Rough figures, taken from calculations and perturbed at random.

For Mg on Si's site next to interstitial Cu in α-quartz SiO2 (P3221) (remark: Mg_Si–Cu_i(+1) can rearrange into a lower defect; Mg_Si–Cu_i(0) can rearrange into a lower defect; Mg_Si–Cu_i can rearrange into a lower defect), we find the approximate HSE06 transition level below conduction band (+1/0) to be about 6.68 eV.
For the Ge_Al–Si_Al pair in wurtzite aluminium nitride (P6₃mc, no. 186), we find the approximate HSE06 transition level below conduction band (0/-2) to be 0.34 eV.
The transition level below conduction band (-2/-3) that approximate HSE06 assigns to Ca on Ga's site next to Li on Ga's site in β-Ga2O3 (C2/m) is about 1.3 eV.
Using approximate HSE06, we find that the transition level below conduction band (0/-1) for the V_O–Hᵢ pair in monoclinic zirconium(IV) oxide (P2₁/c, no. 14) (remark: the atom fills the vacancy) is 0.29 eV.
Going by approximate HSE06, the transition level below conduction band (+2/+1) for La on Zr's site next to Sc on Hf's site in HfZrO4 (Pc, an ordered alloy) (remark: the host may rearrange around La_Zr–Sc_Hf(+2); the host may rearrange around La_Zr–Sc_Hf(+1)) should be about 5.13 eV.
For Sr on Hf's site next to Ta on Hf's site in HfZrO4 (Pc, an ordered alloy) (remark: the host may rearrange around Sr_Hf–Ta_Hf(+1)), approximate HSE06 gives the transition level below conduction band (+1/-1) as 5.0 eV.
When a vanadium atom occupying a Si lattice site neighboring a Si-site vacancy in 4H-carborundum (remark: vanadium_Si–v_Si(0) can rearrange into a lower defect; vanadium_Si–v_Si can rearrange into a lower defect) is treated with approximate HSE06, the transition level below conduction band (0/-1) is about 1.66 eV.
The approximate HSE06 transition level below conduction band (0/-1) for the V_N–V_Si pair in sinoite (disilicon dinitride oxide) (remark: v_N–v_Si(-1) can rearrange into a lower defect; v_N–v_Si can rearrange into a lower defect) is 5.13 eV.
